Estimates for ideal, clean interfaces

the perovskite CaSnO3(001)/double perovskite Ca3WO6(010) interface was studied in ML-estimated r²SCAN+rVV10, where its work of separation equals 2.64 J/m².
Within ML-estimated r²SCAN+rVV10, Pm-3n Cr3Si(100) on Fd-3m ZnRh2O4(100) (remark: this method failed a lab check: work of separation) is found to have a work of separation of 4.69 J/m².
Within ML-estimated r²SCAN+rVV10, the rhombohedral Sb(0001)/tetragonal MoSi2(001) interface is found to have a work of separation of 0.97 J/m².
the hexagonal La(0001)/C15 YRh2(100) interface was studied in ML-estimated r²SCAN+rVV10, where its work of separation equals 3.33 J/m².
Within ML-estimated r²SCAN+rVV10, Pnma Ni2Si(001) on P63/mmc Hf(10-11) is found to have a work of separation of 5.22 J/m².
the orthorhombic CrB(010)/orthorhombic Nb2B3(010) interface was studied in ML-estimated r²SCAN+rVV10, where its work of separation equals 4.55 J/m².
Within ML-estimated r²SCAN+rVV10, the orthorhombic ScGe(001)/anti-ThCr2Si2-type La2BiO2(101) interface is found to have a work of separation of 1.4 J/m².
Within ML-estimated r²SCAN+rVV10, the antifluorite Ir2P(100)/orthorhombic Bi2GeO5(100) interface (remark: this method failed a lab check: work of separation) is found to have a work of separation of 2.02 J/m².